These calculated values have been blurred a little, so none is exact.

Estimated hole Schottky barrier for rhombohedral LaCuO₃(011̄2) on a tetragonal SrWO₄(001) substrate (remark: this method failed a lab check: a barrier's change between two metals on one substrate) (approximate r²SCAN+rVV10 with HSE06 band edges): about 3.1 eV.
Estimated hole Schottky barrier for HfNi2Ga on In2AsP(110) (remark: this method failed its lab check) (approximate r²SCAN with HSE06 band edges): 0.7 eV.
For the hole Schottky barrier for Ti₃Cu₄/InAs(001) (remark: this method failed its lab check), the approximate r²SCAN with HSE06 band edges value is 0.42 eV.
At the approximate r²SCAN+rVV10 with HSE06 band edges level, the hole Schottky barrier for Pm-3m AuZn(110) on P3121 GeO2(10-10) (remark: this method failed a lab check: a barrier's change between two metals on one substrate) is about 3.98 eV.
The short answer is that the approximate r²SCAN with HSE06 band edges hole Schottky barrier for NbSi2 on AlGaAs2(001) (remark: this method failed a lab check: a barrier's change between two contacts on one III–V crystal; this method failed a lab check: a barrier's change between two nitrides or other such compounds on Si or Ge) is about 1.58 eV.
The hole Schottky barrier for trigonal PtSe₂(0001) on a cubic BaF₂(111) substrate (remark: this method failed a lab check: a barrier's change between two metals on one substrate), according to approximate r²SCAN+rVV10 with HSE06 band edges, is 4.4 eV.
Our approximate r²SCAN with hybrid band edges estimate of the VBO (3C-SiC relative to Ga₂O₃) for a film of Ga₂O₃ on 3C-SiC (remark: a learned potential made the glass; this method failed its lab check) is about 3.02 eV.
Applied to a Ta₃Pb gate on SiO₂ (remark: a learned potential made the glass; doubtful), approximate r²SCAN with HSE06 band edges gives the hole Schottky barrier as 5.0 eV.
Property: hole Schottky barrier; system: ScRe₂/GaP(001) (remark: this method failed its lab check); approximate r²SCAN with HSE06 band edges value: about 1.47 eV.
Property: hole Schottky barrier; system: hexagonal LaZn₅(0001) on a rhombohedral RhF₃(011̄2) substrate (remark: this method failed a lab check: a barrier's change between two metals on one substrate); approximate r²SCAN+rVV10 with HSE06 band edges value: 1.69 eV.
For reference, the approximate r²SCAN with HSE06 band edges hole Schottky barrier for LaIr₅/CdZnTe₂(110) (remark: this method failed its lab check) is 1.26 eV.
In the approximate r²SCAN with HSE06 band edges description of HfN on 6H-SiC(0001) (remark: this method failed its lab check), the hole Schottky barrier is about 1.6 eV.
For the hole Schottky barrier of 1L WSe₂ supported on Ru(101̄1) (remark: this method failed a lab check: a barrier's change between two contacts, against spectra), approximate r²SCAN+rVV10 with HSE06 band edges yields about 0.40 eV.
If you need the hole Schottky barrier for ZrSi₂/Si(110), with Ca segregated at the interface (remark: this method failed its lab check), approximate r²SCAN with HSE06 band edges gives 0.5 eV.
With exchange and correlation described by approximate r²SCAN with HSE06 band edges, the hole Schottky barrier for TaMoN on O-terminated diamond(111) (remark: this method failed its lab check) is about 2.30 eV.
System: NbPd3 on Ga2AsP(110) (remark: this method failed its lab check); functional: approximate r²SCAN with HSE06 band edges; hole Schottky barrier: 0.69 eV.
